Rough figures, taken from calculations and perturbed at random

We ran approximate HSE06 on Ga on Al's site next to Ge on Al's site in wurtzite AlN in P63mc and found that its complex binding energy (energy cost of separating the pair) for neutral pair from neutral constituents is 0.63 eV.

We ran approximate HSE06 on a nitrogen–magnesium defect pair (N_{C}–Mg_{C}) in diamond (C) and found that its complex binding energy (energy cost of separating the pair) for Mg_{C}[0] + N_{C}[+] ⇌ (Mg_{C}-N_{C})[+] is 3.34 eV.

When S on O's site next to interstitial Li in monoclinic HfO2 in P21/c is calculated with approximate HSE06 (remark: some electrons of S_O–Li_i(0) may be the host's own; a level of S_O–Li_i may be missing), the complex binding energy (energy cost of separating the pair) for S_{O}[0] + Li_{i}[0] ⇌ (S_{O}-Li_{i})[0] is 0.67 eV.

We ran approximate HSE06 on a magnesium–germanium defect pair (Mg_{Zr}–Ge_{Zr}) in m-ZrO2 and found that its complex binding energy (energy cost of separating the pair) for Ge_{Zr}[0] + Mg_{Zr}[2-] ⇌ (Ge_{Zr}-Mg_{Zr})[2-] is 0.45 eV.

When a vacancy–yttrium defect pair (Vac_{Al}–Y_{Al}) in α-Al2O3 is calculated with approximate HSE06 (remark: Y_Al–v_Al(+1) can rearrange into a lower defect; the host may rearrange around Y_Al–v_Al(+1); Y_Al–v_Al can rearrange into a lower defect), the (+/0) charge transition level above the VBM is 0.82 eV.

When a tantalum–aluminum defect pair (Ta_{Hf}–Al_{Hf}) in ordered Hf0.5Zr0.5O2 in #7 (long-range-ordered alloy) is calculated with approximate HSE06, the complex binding energy (energy cost of separating the pair) for EF at midgap is 0.37 eV.

When a scandium–chlorine defect pair (Sc_{Si}–Cl_{C}) in 4H-SiC is calculated with approximate HSE06, the complex binding energy (energy cost of separating the pair) for neutral pair from neutral constituents is 3.79 eV.

We ran approximate HSE06 on a phosphorus–arsenic defect pair (P_{N}–As_{N}) in wurtzite GaN and found that its (2+/+) charge transition level above the VBM is 0.74 eV.

When F on O's site next to Ga on Mg's site in MgO in Fm-3m is calculated with approximate HSE06, the (2+/0) charge transition level above the VBM is 4.04 eV.

We ran approximate HSE06 on a vacancy–zinc defect pair (Vac_{As}–Zn_{Ga}) in zinc-blende GaAs in #216 (remark: the host may rearrange around Zn_Ga–v_As(-2); v_As can rearrange into a lower defect) and found that its complex binding energy (energy cost of separating the pair) for Zn_{Ga}[-] + Vac_{As}[-] ⇌ (Zn_{Ga}-Vac_{As})[2-] is 0.12 eV.

When Mg_{i} migration in hexagonal BN (doubly positive) is calculated with approximate r2SCAN, the migration energy in the (0 0 1) plane is 0.99 eV.

We ran approximate HSE06 on a hafnium–germanium defect pair (Hf_{Si}–Ge_{Si}) in low quartz (SiO2) and found that its complex binding energy (energy cost of separating the pair) for Ge_{Si}[0] + Hf_{Si}[0] ⇌ (Ge_{Si}-Hf_{Si})[0] is -0.42 eV.